Compound & Functional & Remark & Energy of formation from the elements [eV per atom] \\
\hline
amorphous C74H15Fe11 at 1.950 g/cm³ & ML-r2SCAN+rVV10 & a learned potential made the glass & 0.4 \\
a-Si$_{0.59}$Al$_{0.21}$Y$_{0.12}$P$_{0.08}$O$_{0.82}$N$_{0.7}$ & ML-r2SCAN+rVV10 & a learned potential made the glass & -2.2 \\
amorphous Si96Y4 oxide & ML-r2SCAN+rVV10 & a learned potential made the glass & -3.0 \\
amorphous SiO$_{2}$/Li$_{2}$O-doped HfO$_{2}$ (12.3 mol% SiO$_{2}$ and 2.6 mol% Li$_{2}$O) & ML-r2SCAN+rVV10 & a learned potential made the glass & -3.6 \\
amorphous Zn76Fe19In5 oxide & ML-r2SCAN+rVV10 & a learned potential made the glass & -1.6 \\
a-H$_{39}$Ga$_{32}$Mo$_{29}$ (2.502 g/cm3) & ML-r2SCAN+rVV10 & a learned potential made the glass & 0.1 \\
a-SiO$_{2}$-Al$_{2}$O$_{3}$-B$_{2}$O$_{3}$-Sc$_{2}$O$_{3}$ (12.1 mol% Al$_{2}$O$_{3}$, 7.6 mol% B$_{2}$O$_{3}$ and 7.6 mol% Sc$_{2}$O$_{3}$, balance SiO$_{2}$) & ML-r2SCAN+rVV10 & a learned potential made the glass & -3.0 \\
a-B$_{41}$Co$_{20}$Cu$_{20}$Al$_{19}$ & ML-r²SCAN & a learned potential made the glass & 0.0 \\
Mo$_{73}$Fe$_{27}$ metallic glass & ML-r²SCAN & a learned potential made the glass & 0.3 \\
a-Si$_{0.61}$Mg$_{0.39}$O$_{1.23}$N$_{0.25}$ & ML-r2SCAN+rVV10 & a learned potential made the glass & -2.6 \\
a-Se$_{80}$P$_{14}$As$_{6}$ & ML-r2SCAN+rVV10 & a learned potential made the glass & 0.0 \\
a-Zr$_{0.53}$Si$_{0.47}$O$_{0.8}$N$_{0.8}$ & ML-r2SCAN+rVV10 & a learned potential made the glass & -2.3 \\
a-Co$_{72}$Te$_{20}$Ge$_{8}$ & ML-r2SCAN+rVV10 & a learned potential made the glass & 0.1 \\
a-N$_{64}$Zr$_{36}$ (2.488 g/cm3) & ML-r2SCAN+rVV10 & a learned potential made the glass & -1.7 \\
amorphous Zn45Si39Sn16 oxide & ML-r2SCAN+rVV10 & a learned potential made the glass & -2.2 \\
Fe$_{59}$P$_{25}$Ga$_{16}$ metallic glass & ML-r²SCAN & a learned potential made the glass & -0.1 \\